Machine-learning estimates for real and hypothetical materials.

| formula | space group | system | functional | remark | result |
|---|---|---|---|---|---|
| Zr2N2S | P-3m1 | (01-11) surface | ML-r2SCAN meta-GGA | - | ionization potential 5.27 eV |
| interface of Ga$_{0.6875}$In$_{0.3125}$P with Al$_{0.25}$Ga$_{0.75}$As$_{0.375}$P$_{0.625}$, (001) orientation, at the in-plane lattice constant of Al$_{0.0625}$Ga$_{0.9375}$P | - | - | ML-HSE06 + spin-orbit coupling | this method failed a lab check | electron barrier from the first layer into the second -0.05 eV |
| Sc$_3$RuC$_4$/InAlAs$_2$ (110) metal-semiconductor junction | - | - | ML-r2SCAN with HSE06 band edges | this method failed a lab check | electron barrier 0.30 eV |
| SrNb$_2$Al$_5$ | Immm | - | ML-r2SCAN meta-GGA | - | plasma frequency 3.42 eV |
| amorphous Si–Al–Sr–O–N (23.7 at.% Si, 11.5 at.% Al, 5.7 at.% Sr, 36.6 at.% O and 22.5 at.% N) | - | - | ML-r2SCAN meta-GGA | a learned potential made the glass | predicted gap with tail states 3.43 eV |
| amorphous Si–Y–O (31.9 at.% Si, 1.7 at.% Y and 66.4 at.% O) | - | - | ML-r2SCAN with HSE06's shift | a learned potential made the glass; this method failed a lab check | predicted Tauc gap 7.15 eV |
| K$_2$CdO$_2$ | Pbcn | substitutional N on the O site (N$_{\mathrm{O}}$) | ML-r2SCAN with HSE06 band edges | further charges may be stable | transition level above valence band (+1/0) 0.80 eV |
| interface of Cd$_{0.5625}$Zn$_{0.4375}$Se with In$_{0.8125}$Al$_{0.0625}$Ga$_{0.125}$As, (001) orientation, at the in-plane lattice constant of InP | - | - | ML-HSE06 + spin-orbit coupling | this method failed a lab check | electron barrier from the first layer into the second -0.28 eV |
| Cu$_2$InAlTe$_2$Se$_2$(0 0 1) surface | C2 | - | ML-r2SCAN+rVV10 | - | ionization potential 5.14 eV |
| Ti$_4$VGa$_3$(1 0 0) surface | I4/mmm | - | ML-RPBE | - | adsorption energy of H by RPBE -1.13 eV |
| BeBON | P-6m2 | - | ML-r2SCAN+rVV10 | - | predicted band gap 5.30 eV |
| BaSmCuS$_3$(0 1 0) surface | Cmcm | - | ML-r2SCAN meta-GGA | 4f levels left out | ionization potential 2.57 eV |
| Ac$_3$Ge$_2$Sb$_6$ | R$\bar{3}$c | - | ML-HSE06 hybrid DFT | - | predicted band gap 0.00 eV |
| Mn$_7$Pd$_9$ | I4/mmm | - | ML-r2SCAN meta-GGA | - | predicted band gap 0.00 eV |
| SrPt4Bi12 | Im-3 | - | ML-r2SCAN meta-GGA | without LO-TO splitting | top optical phonon 142 cm⁻¹ |
| GeS$_2$(0 1 0) surface | Pnnm | - | ML-r2SCAN meta-GGA | - | ionization potential 6.48 eV |
| ZrV$_2$O$_5$(1 2 0) surface | Pnma | - | ML-r2SCAN+U+rVV10 | - | ionization potential 4.59 eV |
| AuPF$_6$ | Fm$\bar{3}$m | at 300 kelvin | ML-r2SCAN meta-GGA | - | isotopically pure lattice thermal conductivity 0.91 W/(m K) |
| amorphous As18Ga22Ge16Hf44 | - | - | ML-r2SCAN with HSE06's shift | a learned potential made the glass; this method failed a lab check | predicted Tauc gap 2.37 eV |
| AcIn$_3$GaP$_5$(2 0 $\bar{1}$) surface | C2/m | - | ML-r2SCAN meta-GGA | - | adsorption energy of NH3 by r2SCAN -1.01 eV |
| Nb$_4$GeTe$_4$Se$_4$ | Pmmm | - | ML-r2SCAN meta-GGA | - | energy of formation -0.68 eV per atom |
| Ta$_3$In on a-HfO$_2$, interfacial oxygen 2 nm⁻² | - | - | ML-r2SCAN meta-GGA | a learned potential made the glass | unrelaxed work of separation 2.46 J/m² |
| Sc$_3$Pt$_2$Zn$_3$ | P$\bar{6}$2m | - | ML-r2SCAN meta-GGA | - | predicted band gap 0.00 eV |
| ordered Pd$_2$In$_{2.5}$Al$_{0.5}$(1 1 0) surface | P4/mmm | - | ML-RPBE | - | adsorption energy of CO by RPBE -0.46 eV |
| PdSnS$_3$ | C2/m | - | ML-r2SCAN+rVV10 | - | energy of formation -0.43 eV per atom |
| SrF$_2$ | Fm$\bar{3}$m | temperature: 300 | ML-r2SCAN meta-GGA | - | mean lattice thermal conductivity with one isotope of each element at 300 K by the Boltzmann equation in r2SCAN 10.2 W/(m K) |
| KCuPO$_4$(0 0 1) surface | Cmce | - | ML-r2SCAN meta-GGA | - | ionization potential 5.38 eV |
| Cu$_2$HgSiTe$_4$ | I$\bar{4}$2m | - | ML-r2SCAN+rVV10 | without LO-TO splitting | top optical phonon 355 cm⁻¹ |
| Mg$_3$Pd$_2$Ga$_2$ | R$\bar{3}$m | - | ML-r2SCAN meta-GGA | - | resistivity at 300 K 10.5 μΩ cm |
| SmTaON2 | Pmn21 | - | ML-r2SCAN meta-GGA | - | hole mass 1.15 m_e |
| In$_4$Rh$_2$O$_9$ | P6$_3$22 | - | ML-HSE06 hybrid DFT | - | predicted band gap 2.39 eV |
| HgSc2Te4 | I-4, tetragonal | - | ML-HSE06 hybrid DFT | - | predicted band gap 1.61 eV |